K$_2$Rb$_4$Ce$_3$As$_4$P$_2$O$_{18}$ (space group P2$_1$, #4) | ML-r2SCAN+rVV10 | estimated electronic band gap: 0.3 eV